MgIr2Se4 (space group Fd-3m) / ML-r²SCAN / shear modulus 35.2 GPa
rhombohedral Mg2NCl (space group R-3m, rhombohedral), point defect S_Cl / an ML model of the study of a defect (r2SCAN+rVV10, against HSE06's band edges, with one trapped carrier's self-interaction removed) (remark: further charges may be stable) / defect's formation energy in mid-gap, under the growth that favours it 0.42 eV
amorphous Si60Hf23Ni17 oxide / ML-r2SCAN+rVV10 (remark: a learned potential made the glass) / density 4.16 g/cm³
Sm3Au3Bi4 (space group I-43d), C on Bi's site / ML-r2SCAN+rVV10 with HSE06 band edges (remark: further charges may be stable; 4f levels left out) / transition level above valence band (+1/0) 0.21 eV
monoclinic Ba6Y2Al4O15 (space group C2, monoclinic) / ML-r²SCAN / mean lattice thermal conductivity with one isotope of each element at 300 K by the Boltzmann equation in r2SCAN 1.26 W/(m K)
monoclinic SrLa2F8 (space group C2/m, monoclinic) / ML-PBE0 / formation energy -3.89 eV per atom
Y5Te3 (space group P63/mcm), (10-11) surface / ML-r²SCAN / surface energy 0.80 J/m²
orthorhombic Ag2Au3Ge (space group Cmmm, orthorhombic) / ML-r²SCAN / plasma frequency 6.32 eV
a-SiO2/a-HfO2 (oxide layer: 50% Ag + 50% Lu, 10.9×10¹⁴ cations/cm²) / ML-r²SCAN (remark: a learned potential made the glass; this method failed a lab check; the HfO2 is largely crystalline) / threshold shift -0.804 V
monolayer HfSe2 on TiN(100) / ML-r2SCAN+rVV10 / unrelaxed work of separation 0.90 J/m²
cubic Ni2CrAl(110) slab (space group Fm-3m, cubic) / ML-r²SCAN / adsorption energy of NH3 by r2SCAN -0.99 eV
monolayer GaS/As(0001) interface / ML-r2SCAN+rVV10 / unrelaxed work of separation 0.22 J/m²
monolayer WS2/CoSi2(111) interface / ML-r2SCAN+rVV10 with HSE06 band edges (remark: this method failed a lab check) / electron barrier 1.32 eV
Li5Al2Ga3Te10 (space group Fdd2) / ML-r²SCAN / static dielectric constant 9.3
monoclinic Ba3CdIrO6 (space group C2/c, monoclinic) / ML-HSE / electronic permittivity 4.53
melt-quenched amorphous Si0.46Al0.45La0.09O1.73 / ML-r²SCAN (remark: a learned potential made the glass) / predicted gap with tail states 4.27 eV
monoclinic Sc8Sb4Sn3 (space group C2/m, monoclinic) / ML-r²SCAN / phonon-limited resistivity at 300 K 56 μΩ cm
hexagonal CeScGe (space group P-62m, hexagonal) / ML-HSE / predicted band gap 0.00 eV
monoclinic Cu2CdGeTeS3 (space group Cm, monoclinic), point defect In_Cd / ML-r2SCAN+rVV10 with HSE06 band edges (remark: further charges may be stable) / transition level above valence band (+1/0) 1.15 eV
ZnO(0001) with a W overlayer / ML-r²SCAN / interface energy -0.11 J/m²
Ga(010) on TaSi2(10−11) (C40 structure) / ML-r2SCAN+rVV10 (remark: this method failed a lab check) / work of separation 2.29 J/m²
a-Zr0.7Sr0.3O1.7/monolayer WSe2 gate stack / ML-r2SCAN with hybrid band edges (remark: a learned potential made the glass; this method failed a lab check) / electron barrier 2.31 eV
tetragonal ZrSc(110) slab (space group P4/mmm, tetragonal) / ML-r2SCAN+rVV10 / work function 3.52 eV
melt-quenched amorphous InOxNy (N/(N+O) = 0.55) / ML-r2SCAN+rVV10 (remark: a learned potential made the glass) / density 6.83 g/cm³